GaN with an amorphous Nd0.8Mg0.2O1.4 overlayer
functional: ML-r²SCAN with hybrid band edges
remark: a learned potential made the glass; this method failed a lab check; 4f levels left out
conduction band offset (barrier for electrons): 1.38 eV

CaCuGaSr(010) [Pmmn]
functional: ML-r²SCAN
work function φ: 2.43 eV

Mn2O6Pa [I4/mmm]
functional: ML-r²SCAN+U
plasma frequency: 2.96 eV

BaO5PRb2 [P2_12_12_1]
functional: ML-HSE06
predicted band gap: 3.36 eV

amorphous Ag78Pb22 oxide
functional: ML-r²SCAN+rVV10
remark: a learned potential made the glass
density: 7.84 g/cm^3

Ba2InAlTe5 [Cmc21]
functional: ML-r²SCAN+rVV10
formation enthalpy: -1.21 eV/atom

Nb3Ga2 on AlGaSb2(110)
functional: ML-r²SCAN with HSE06 band edges
remark: this method failed a lab check
n-type Schottky barrier height: 0.40 eV

OSSc2Se [P2/c]
functional: ML-r²SCAN
effective mass (holes): 0.63 mₑ

1L-Sb2Te3 supported on Zn (0001)
functional: ML-r²SCAN+rVV10
energy per unit area to separate the interface into unrelaxed slabs: 0.49 J m-2

Al2Mg2Se9Si2 [P-3m1]
functional: ML-r²SCAN+rVV10
formation enthalpy: -0.88 eV/atom

Ag2P2Se7 [C2/m], (110) surface, from the bulk band edges
functional: ML-HSE06
ionization energy: 5.68 eV

Sb in Rh at 800 K
functional: ML-r²SCAN
Gibbs energy of GB segregation: -0.65 eV

CsKSb2O4 [C2], Cs and Sb on each other's sites, charge: 0
functional: ML-r²SCAN
total energy change on exchanging the positions of two nearby atoms: 1.78 eV

glassy Si/Mg-doped Al2O3 (18 cation % Si and 3 cation % Mg)
functional: ML-HSE06
remark: a learned potential made the glass
predicted energy gap including band tails: 5.35 eV

Ba2Co4Os3Si9U2 [Cmmm]
functional: ML-r²SCAN
shear modulus G: 70 GPa

Cl6Fr2Te [Fm-3m]
functional: ML-r²SCAN+rVV10
average electron effective mass: 0.73 mₑ

1L-MoSe2 supported on Ti2CCl2
functional: ML-r²SCAN+rVV10
energy per unit area to separate the interface into unrelaxed slabs: 0.29 J m-2

CrKLiO4 [Cc], chromium–potassium anti-site defect pair, charge: 0
functional: ML-r²SCAN
total energy change on exchanging the positions of two nearby atoms: 5.99 eV

Au2O2Ra [I4_1/amd]
functional: ML-r²SCAN
effective mass (holes): 1.07 mₑ

KSbO3/BiYO3 on AgNbO3(001)
functional: an ML model of a dielectric-dependent hybrid with spin–orbit coupling
remark: this method failed a lab check
barrier height for holes going from the first layer to the second layer: -1.58 eV

ordered GaAs0.5P0.5 [P-4m2], As antisite on the P site (As_P), in the growth that favours it most
functional: ML-r²SCAN+rVV10 with HSE06 band edges
remark: further charges may be stable
formation energy with the Fermi level at midgap: -0.02 eV

CaWO3F2 [Cmcm], W on Ca's site, in the growth that favours it most
functional: ML-r²SCAN with HSE06 band edges
remark: further charges may be stable
formation energy with the Fermi level at midgap: -0.87 eV

In0.5625Al0.125Ga0.3125As/GaAs0.25Sb0.75 on InAs0.0625P0.9375(001)
functional: ML-HSE06 with spin–orbit coupling
remark: this method failed a lab check
barrier height for holes going from the first layer to the second layer: -0.68 eV

melt-quenched amorphous iron-nickel-boron (84 at.% Fe, 7 at.% Ni and 9 at.% B)
functional: ML-r²SCAN
remark: a learned potential made the glass
per-atom formation energy: 0.09 eV/atom